Approximate values: calculated results with some random noise added.

Note that the approximate r2SCAN (VASP, relaxed, k points: 3) segregation energy E_seg from the bulk for Ga in place of Ge in the film of an a-Ti0.50(Si,Ge)0.50-on-Si0.5Ge0.5 contact (site 15 of wide sample 3, coordination 6 Ti + 1 Ge + 1 Si) is -0.4 eV.
In this work, the binding energy E_b (energy cost of separating the pair) for neutral defects for Ti on Hf's site next to Y on Zr's site in HfZrO4 (Pc, an ordered alloy) at the approximate HSE06 level is about -0.12 eV.
For interfacial Na_i in Si0.5Ge0.5/Ge(001) (1.55×10¹⁴ per cm²) (remark: the alloy is an ordered stand-in), approximate HSE06 gives the interface segregation energy E_seg with respect to bulk Ge as -0.1 eV.
Modelling Al in place of Si at the interface of GaP on Si(001) (0.84×10¹⁴ per cm²) with approximate r2SCAN, one finds that the interface segregation energy E_seg with respect to bulk Si is about -1.0 eV.
As for a carbon dopant on a silicon site adjacent to an oxygen self-interstitial in alpha-quartz silicon dioxide, the metastable E(0/-) - E_VBM with approximate HSE06 comes out at about 4.57 eV.
The short answer is that the approximate r2SCAN+rVV10 with HSE06 band edges valence band step from the substrate to the film for P63/mmc BN(0001) on F-43m AlSb(110) is about -1.72 eV.
For a silicon dopant on an arsenic site adjacent to interstitial hydrogen in cubic boron arsenide, the approximate HSE06 binding energy E_b (energy cost of separating the pair) for E_F at the VBM is about 1.32 eV.
The migration barrier in the (0 0 1) plane that approximate r2SCAN assigns to diffusion of interstitial tin in germanium oxide (P4_2/mnm, no. 136, rutile, q = +2) (remark: r2SCAN's barrier changed by -0.31 eV from the smaller supercell to the larger, so it may not be converged in the cell's size; In r2SCAN, at the highest saddle, a mostly filled level lies 0.25 eV above the host's conduction edge, so with that method's gap the defect may not hold this charge there) is 2.76 eV.
Question: For a (20-23) grain boundary in ruthenium with carbon occupying interstitial position 3, what is the average segregation energy per defect in approximate r2SCAN (Ansatz, on a learned potential's structure, mesh ang: 32)? Answer: -0.58 eV.
The approximate r2SCAN (VASP, relaxed, datasets: semicore) value of the change in electron barrier height (ΔΦ_B,n) for S substituting for Ge in the amorphous Ti0.62(Si,Ge)0.38 contact film on Si0.5Ge0.5 (site 8, 9 Ti neighbors, sample 3) is about -0.05 eV.
[approximate HSE06 + SOC] The change in electron barrier height (ΔΦ_B,n) for a-Ti0.50Si0.50/Si contact sample #3 with Si-site Sn in the film (site #4, neighbors 7 × Ti, 3 × Si) is 0.03 eV.
If you need the work of separation (WoS) for a monoclinic Ta6S (001)/cubic C (110) junction (remark: this method failed a lab check: work of separation), approximate r2SCAN+rVV10 gives 4.35 J/m².
